Rough figures, taken from calculations and perturbed at random.

The entry for Hf migration by the interstitial mechanism in LaAlO3 (R-3c, rhombohedral, charge +4) (remark: In r2SCAN a form with the displaced host atom further from the guest, or the host further rearranged, lies up to 0.5 eV below the lowest compact form) records the approximate hybrid DFT (HSE06) 3D migration barrier as about 3.4 eV.
Here the lowest energy found relative to the nearest-neighbour configuration for defects 4.34 Å apart in charge state 0 for a silicon-on-gallium substitution paired with a beryllium-on-gallium substitution in beta-Ga2O3 is given by approximate DFT (r2SCAN) as 0.3 eV.
The Ec(β-Al0.5In0.5GaO3) - Ec(β-Al0.75Ga1.25O3) obtained with approximate dielectric-dependent hybrid + spin-orbit coupling for the β-(AlxGa1−x)2O3 (x = 0.375)/β-AlxIn1−xGaO3 (x = 0.5) heterojunction grown on β-Ga2O3(010) is -0.87 eV.
Applied to S in a void of the film (site 2, with 1 Ti and 4 Si as neighbours) at a contact of amorphous Ti0.50Si0.50 on Si, sample 1, approximate r²SCAN (VASP, relaxed, cutoff ev: 450, datasets: semicore) gives the change in electron Schottky barrier height as -0.03 eV.
The value we adopt for the approximate DFT (r2SCAN) grain boundary segregation free energy of Ti solute in Ta at 900 K is about -0.43 eV.
For Sn on Si's site next to interstitial Ni in diamond cubic Si (Fd-3m) (remark: Sn_Si–Ni_i(0) is lower with its parts further apart), the Eb (neutral pair from neutral constituents, > 0 is attractive) at the approximate hybrid DFT (HSE06) level of theory is -0.1 eV.
Note that the approximate r²SCAN with HSE06 band edges hole Schottky barrier for the europium disilicide/silicon(001) metal-semiconductor junction, with interfacial Zr (remark: this method failed its lab check) is 0.92 eV.
At the approximate hybrid DFT (HSE06) level, the Eb (neutral pair from neutral constituents, > 0 is attractive) for a tungsten-on-indium substitution paired with a magnesium-on-zinc substitution in InGaZnO4 (P2/m, monoclinic, ordered mixed crystal) is 0.6 eV.
The short answer is that the approximate hybrid DFT (HSE06) (+1/0) thermodynamic transition level above the valence band edge for a missing hafnium atom paired with a fluorine-on-oxygen substitution in monoclinic HfO2 (P21/c, monoclinic) (remark: the host may rearrange around F_O–v_Hf(+1); the host may rearrange around F_O–v_Hf(0)) is 1.16 eV.
For a strontium-on-zirconium substitution paired with a strontium-on-zirconium substitution in monoclinic ZrO2 (remark: the host may rearrange around Sr_Zr–Sr_Zr(-2)), the metastable (-1/-2) thermodynamic transition level below the conduction band edge expected from approximate hybrid DFT (HSE06) is about 4.3 eV.
Estimated Ev(GeI2) - Ev(BN) for the 2D heterostructure boron nitride/germanium diiodide (remark: this method failed a lab check: barrier for holes) (approximate r²SCAN+rVV10 with HSE06 band edges): about 0.57 eV.
Turning to the hydrogen interstitial paired with a zirconium-on-lanthanum substitution in A-type La2O3, the approximate DFT (r2SCAN) metastable (+1/0) thermodynamic transition level above the valence band edge amounts to 1.84 eV.
For a system consisting of Fe in place of Ga or In at the interface of In0.5Ga0.5As on InP(001) (1.43×10¹⁴ per cm²), the approximate hybrid DFT (HSE06) band offset shift (In0.5Ga0.5As − InP) is about -0.03 eV.
At the approximate r²SCAN (Ansatz, unrelaxed) level, the change in electron Schottky barrier height for the boron impurity occupying silicon site 4 in plane 5, surrounded by 4 Si, at an amorphous Ti0.33Si0.67 contact on silicon (sample 4) is 1.0 eV.
